Surrogate-model predictions

Within ML-estimated HSE06, As on Si's site next to interstitial Na in diamond cubic Si (Fd-3m) (remark: shallow levels aren't counted) is found to have a transition level ε(+2/0) measured down from the CBM of 0.27 eV.
Ba on Al's site next to Ge on Al's site in α-Al2O3 (R-3c) was studied in ML-HSE06 (remark: shallow levels aren't counted), where its transition level ε(+1/0) measured down from the CBM equals 6.88 eV.
Within ML-HSE06, B on C's site next to Hf on C's site in C (Fd-3m) (remark: shallow levels aren't counted) is found to have a transition level ε(+1/0) measured down from the CBM of 4.36 eV.
The (Ca_{Hf} + Ag_{Hf}) complex in monoclinic HfO2 was studied in surrogate HSE06 (remark: shallow levels aren't counted), where its transition level ε(−1/−2) measured down from the CBM equals 4.11 eV.